tetragonal Ge1 Sn2 [No. 129] was studied in ML-HSE06, where its estimated bandgap equals 0.00 eV.

monoclinic Pb6 Te7 V1 [No. 12] was studied in ML-HSE06 with spin-orbit coupling, where its estimated bandgap equals 0.15 eV.

Within ML-HSE06, trigonal As1 Ba1 F6 K1 [No. 143] is found to have an estimated bandgap of 6.58 eV.

Within ML-HSE06, orthorhombic Li5 N12 Nb7 [No. 36] is found to have an estimated bandgap of 0.00 eV.

Within ML-HSE06, tetragonal Gd1 La2 Li1 Mo2 O2 [No. 115] is found to have an estimated bandgap of 0.00 eV.

orthorhombic Cd3 La1 Rh1 [No. 62] was studied in ML-HSE06, where its estimated bandgap equals 0.00 eV.

Within ML-HSE06, triclinic Re1 S6 Ta1 V1 [No. 1] is found to have an estimated bandgap of 0.82 eV.

monoclinic Ga3 In4 O13 Ta1 [No. 5] was studied in ML-HSE06, where its estimated bandgap equals 3.39 eV.

monoclinic As1 In3 S1 Se2 [No. 8] was studied in ML-HSE06, where its estimated bandgap equals 1.19 eV.

tetragonal NaCa₂In₄(CO₃)₄(OH)₈Br [No. 129] was studied in ML-HSE06, where its estimated bandgap equals 4.82 eV.

Within ML-HSE06, monoclinic Al1 Be1 Cd1 Cs2 P3 [No. 4] is found to have an estimated bandgap of 2.04 eV.

Within ML-HSE06, CaRu2SnAs [I4mm] is found to have an estimated bandgap of 0.00 eV.

Within ML-HSE06, monoclinic Ir26 Mg3 Pt3 [No. 8] is found to have an estimated bandgap of 0.00 eV.

Within ML-HSE06, Au3BO4 [P-1] is found to have an estimated bandgap of 0.76 eV.

Within ML-HSE06, tetragonal ordered Cs₀.₅Na₀.₅F [No. 129] is found to have an estimated bandgap of 7.74 eV.

tetragonal As3 Ge3 Sb2 Se6 [No. 81] was studied in ML-HSE06+D3, where its estimated bandgap equals 0.70 eV.

Within ML-DD-r²SCANH with spin-orbit coupling, KTmZrSe4 [P-1] (remark: 4f levels left out) is found to have an estimated bandgap of 2.28 eV.

Within ML-GW (G₀W₀@r²SCAN), rhombohedral N1 O3 Y3 [No. 166] is found to have an estimated bandgap of 3.97 eV.

monoclinic Ba2 Se3 Te1 Y6 [No. 12] was studied in ML-HSE06, where its estimated bandgap equals 0.00 eV.

rhombohedral Bi16 Lu1 O48 Sc15 [No. 146] was studied in ML-HSE06, where its estimated bandgap equals 4.23 eV.

Within ML-HSE06, cubic O7 Sr4 V1 [No. 216] is found to have an estimated bandgap of 1.41 eV.

Within ML-HSE06, trigonal Co23 O12 [No. 164] is found to have an estimated bandgap of 0.00 eV.

monoclinic Ca6 F3 N2 O1 [No. 12] was studied in ML-HSE06, where its estimated bandgap equals 0.00 eV.

monoclinic As12 Be1 H12 [No. 12] was studied in ML-HSEsol, where its estimated bandgap equals 2.39 eV.